crystal  method  remark  effective work function [eV]
a-SiO2–In3Cu interface  ML-r2SCAN  a learned potential made the glass; this method failed a lab check  4.04
crystalline Mo3Zr on amorphous Al2O3  ML-r2SCAN  a learned potential made the glass; this method failed a lab check  3.95
HfMn on amorphous ZrO2  ML-r2SCAN  a learned potential made the glass; this method failed a lab check  3.72
a-HfSiO4–crystalline YTiN2 interface  ML-r2SCAN  a learned potential made the glass; this method failed a lab check  3.72
a-SiO2–Cd3Hf interface  ML-r2SCAN  a learned potential made the glass; this method failed a lab check  3.70
a-HfO2–Mn3Ru interface  ML-r2SCAN  a learned potential made the glass; this method failed a lab check  4.14
IrLa on amorphous ZrO2 with 2 O/nm² between them  ML-r2SCAN  a learned potential made the glass; this method failed a lab check  3.53
AuCa on amorphous ZrO2 with 7 O/nm² between them  ML-r2SCAN  a learned potential made the glass; this method failed a lab check  3.94
largely disordered BeTa on amorphous ZrO2 with 2 O/nm² between them  ML-r2SCAN  a learned potential made the glass; this method failed a lab check  3.67
crystalline HfWC2 on amorphous ZrO2  ML-r2SCAN  a learned potential made the glass; this method failed a lab check  3.90
a-HfO2–LuNb interface, with 4.5 interfacial O atoms per nm²  ML-r2SCAN  a learned potential made the glass; this method failed a lab check  3.38
a-HfO2–BaTa interface  ML-r2SCAN  a learned potential made the glass; this method failed a lab check  3.26
a-HfO2–InZr interface  ML-r2SCAN  a learned potential made the glass; this method failed a lab check  3.65
a-HfO2–Zr3Y interface, with 4.5 interfacial O atoms per nm²  ML-r2SCAN  a learned potential made the glass; this method failed a lab check  3.40
a-HfO2–LuTa interface  ML-r2SCAN  a learned potential made the glass; this method failed a lab check  3.33
a-ZrO2–crystalline Os interface  ML-r2SCAN  a learned potential made the glass; this method failed a lab check  4.56
a-SiO2–CuIr interface  ML-r2SCAN  a learned potential made the glass; this method failed a lab check  4.29
a-ZrO2–NiZn interface, with 4.5 interfacial O atoms per nm²  ML-r2SCAN  a learned potential made the glass; this method failed a lab check  4.60
a-HfO2–Co3Pt interface  ML-r2SCAN  a learned potential made the glass; this method failed a lab check  4.51
a-HfO2–crystalline V3Ti interface  ML-r2SCAN  a learned potential made the glass; this method failed a lab check  3.69
a-ZrO2–Sr3Ni interface, with 2 interfacial O atoms per nm²  ML-r2SCAN  a learned potential made the glass; this method failed a lab check  3.49
Hf3Re on amorphous SiO2  ML-r2SCAN  a learned potential made the glass; this method failed a lab check  3.61
largely disordered NbTi on amorphous HfSiO4  ML-r2SCAN  a learned potential made the glass; this method failed a lab check  3.97
a-HfO2–crystalline CdOs interface  ML-r2SCAN  a learned potential made the glass; this method failed a lab check  4.16
a-Al2O3–crystalline Ru3Pt interface  ML-r2SCAN  a learned potential made the glass; this method failed a lab check  5.09
a-Al2O3–crystalline HfZr interface  ML-r2SCAN  a learned potential made the glass; this method failed a lab check  3.63
TlY on amorphous SiO2  ML-r2SCAN  a learned potential made the glass; this method failed a lab check  3.46
a-Al2O3–crystalline Tc interface  ML-r2SCAN  a learned potential made the glass; this method failed a lab check  4.51
crystalline Sc3Nb on amorphous SiO2  ML-r2SCAN  a learned potential made the glass; this method failed a lab check  3.32
a-HfO2–crystalline RhW interface  ML-r2SCAN  a learned potential made the glass; this method failed a lab check  4.34
a-ZrO2–TiNb interface  ML-r2SCAN  a learned potential made the glass; this method failed a lab check  3.82
a-ZrO2–Tl3Hf interface  ML-r2SCAN  a learned potential made the glass; this method failed a lab check  3.70